# Learned estimates of DFT results for known or invented materials

When CaLi₈Sr₃Ge₄Se₁₆ in Fmmm, No. 69 is calculated with ML-r²SCAN, the estimated least direct gap is 1.97 eV. When Rh₂FeO₄ in Fd-3m, No. 227 is calculated with ML-HSE06, the estimated least direct gap is 2.38 eV.